# Neural-network predictions for materials that may not exist (not first-principles results)

When monoclinic Fr3Cs9Ca2Br4Cl12 (No. 3) is calculated with ML-r2SCAN+rVV10, the predicted band gap is 4.90 eV. When tetragonal Zr2ScVZn (No. 107) is calculated with ML-PBEsol, the predicted band gap is 0.00 eV. When orthorhombic Mg6Co5Zn (No. 74) is calculated with ML-r2SCAN, the predicted band gap is 0.00 eV. We ran ML-r2SCAN+rVV10 on monoclinic Ba9La4Ga2S18 (No. 10) and found that its predicted band gap is 2.11 eV.